Estimated by a model fitted to DFT

With estimated r2SCAN+rVV10, we obtain for the hexagonal Zn(0001)/tetragonal Nb₃Si(100) interface a work of separation of 3.05 J/m2.
Calculations on P21/m ZrTe3(001) on Im-3m Ta(110) with estimated r2SCAN+rVV10 yield a work of separation of 1.94 J/m2.
Calculations on the α-MoGe₂(101)/hexagonal CdSe(10-10) interface with estimated r2SCAN+rVV10 (remark: this method failed a lab check: work of separation) yield a work of separation of 1.06 J/m2.
Calculations on the rhombohedral RbSmO₂(10-11)/cubic Ge(111) interface with estimated r2SCAN+rVV10 yield a work of separation of 0.83 J/m2.
With estimated r2SCAN+rVV10, we obtain for the hexagonal Ta₂AlC(0001)/cubic CoSi(111) interface a work of separation of 5.37 J/m2.
With estimated r2SCAN+rVV10, we obtain for the orthorhombic CuTe(001)/hexagonal Ti(10-10) interface a work of separation of 2.29 J/m2.
With estimated r2SCAN+rVV10, we obtain for the tetragonal Mo₅Si₃(100)/orthorhombic CaAg(010) interface a work of separation of 2.02 J/m2.
With estimated r2SCAN+rVV10, we obtain for the trigonal SrZn₂As₂(0001)/rhombohedral Bi₂Te₂S(0001) interface a work of separation of 0.51 J/m2.
With estimated r2SCAN+rVV10, we obtain for P-3m1 Ta2C(01-11) on P63/mmc Be(0001) a work of separation of 3.38 J/m2.
Calculations on the orthorhombic Nb₅B₆(010)/cubic CdTe(111)B interface with estimated r2SCAN+rVV10 (remark: this method failed a lab check: work of separation) yield a work of separation of 2.39 J/m2.
Calculations on I4/mmm SrGa4(101) on Pm-3m KTaO3(100) with estimated r2SCAN+rVV10 (remark: this method failed a lab check: work of separation) yield a work of separation of 0.6 J/m2.
Calculations on the bcc Nb(110)/L12 VRh₃(111) interface with estimated r2SCAN+rVV10 yield a work of separation of 5.01 J/m2.
With estimated r2SCAN+rVV10, we obtain for the ZnTiO₃(10−14) (ilmenite structure)–Pt(001) interface (remark: this method failed a lab check: a work of adhesion's change between two substrates) a work of separation of 1.3 J/m2.
With estimated r2SCAN+rVV10, we obtain for the rock-salt TmN(100)/tetragonal MgH₂(110) interface a work of separation of 0.71 J/m2.
Calculations on the ZnTiO₃(10−14) (ilmenite structure)–CuZn(110) interface with estimated r2SCAN+rVV10 (remark: this method failed a lab check: a work of adhesion's change between two substrates) yield a work of separation of 1.03 J/m2.
With estimated r2SCAN+rVV10, we obtain for Cmcm YGe(010) on Fm-3m ZrN(100) a work of separation of 1.66 J/m2.
Calculations on the rhombohedral As(0001)/cubic V₃Sb(110) interface with estimated r2SCAN+rVV10 yield a work of separation of 3.92 J/m2.
With estimated r2SCAN+rVV10, we obtain for the cubic LaMg(110)/tetragonal Hf₃Te₂(001) interface a work of separation of 1.12 J/m2.
Calculations on the orthorhombic CaZrO₃(001)/tetragonal InGaP₂(100) [zincblende (110)] interface with estimated r2SCAN+rVV10 yield a work of separation of 1.24 J/m2.
With estimated r2SCAN+rVV10, we obtain for the bcc Cr(110)/L21 Co₂FeAl(100) interface a work of separation of 4.63 J/m2.
Calculations on Im-3m Fe(110) on Pnma Ni3B(010) with estimated r2SCAN+rVV10 yield a work of separation of 4.67 J/m2.
Calculations on the hcp Tl(10-10)/orthorhombic InGaN₂(010) [wurtzite (10-10)] interface with estimated r2SCAN+rVV10 (remark: this method failed a lab check: work of separation) yield a work of separation of 1.38 J/m2.
With estimated r2SCAN+rVV10, we obtain for the orthorhombic CuTe(001)/hexagonal AlB₂(0001) interface a work of separation of 0.36 J/m2.
Calculations on the monoclinic Bi₂O₃(010)/α-CdP₂(100) interface with estimated r2SCAN+rVV10 yield a work of separation of 0.55 J/m2.
Calculations on the cubic FeCo(110)/orthorhombic V₃B₄(001) interface with estimated r2SCAN+rVV10 yield a work of separation of 4.84 J/m2.
Calculations on Pm-3m LaCd(100) on P-3m1 Co2AlSi2(11-20) with estimated r2SCAN+rVV10 yield a work of separation of 2.8 J/m2.
With estimated r2SCAN+rVV10, we obtain for the tetragonal Ta₂Ni(211)/tetragonal WB(112) interface a work of separation of 5.68 J/m2.
Calculations on the bcc Ta(110)/orthorhombic RuB₂(001) interface with estimated r2SCAN+rVV10 yield a work of separation of 4.64 J/m2.
Calculations on the tetragonal MoO₂(001)/cubic BaTe(100) interface with estimated r2SCAN+rVV10 (remark: this method failed a lab check: work of separation) yield a work of separation of 1.3 J/m2.
With estimated r2SCAN+rVV10, we obtain for the fcc Rh(110)/cubic LaRh₂(110) interface a work of separation of 4.72 J/m2.
With estimated r2SCAN+rVV10, we obtain for F-43m GaSb(110) on R-3m NiCl2(0001) a work of separation of 0.2 J/m2.
Calculations on Fm-3m Pd(111) on Pm-3m Ni3Ge(111) with estimated r2SCAN+rVV10 yield a work of separation of 3.87 J/m2.